Properties predicted by machine learning for possibly hypothetical materials.

We ran ML-DFT (r2SCAN) on Ca2Au3Zn (P63/mmc) and found that its incompressibility is 79 GPa.
We ran ML-DFT (r2SCAN) on Y3Ag2Au (#123) and found that its incompressibility is 79 GPa.